Properties predicted by machine learning for materials that may not exist (not simulated directly):

We ran ML-DFT (r2SCAN) on CsScTeSe [P-3m1] and found that its optical dielectric constant calculated with r2SCAN is 6.70.